Within ML-r2SCAN+rVV10, C₂₄Li₂₈N₄Se₁₄ (P1, triclinic) is found to have a D_calc of 2.7 g/cm^3.